Within ML-r²SCAN+rVV10, NiC₆N₅H₄ [P1̄] is found to have an elastic shear modulus of 10.9 GPa.

Within ML-r2SCAN meta-GGA, Be₅Cr₃O₉ [P2₁2₁2₁] is found to have an elastic shear modulus of 120 GPa.